Machine-learning estimates, not calculations

With ML-estimated r2SCAN+rVV10, we obtain for Nb2C(201) [Pnma]/NaBr(100) [Fm-3m] (remark: this method failed a lab check: work of separation) a work of separation of 0.5 J/m2.
With ML-estimated r2SCAN+rVV10, we obtain for F-43m YPtSb(100) on P42/mnm MnF2(110) a work of separation of 1.1 J/m2.